Table 1. Selected properties of NaH10. ML-estimated atomic volume Ω: 11.1 Å³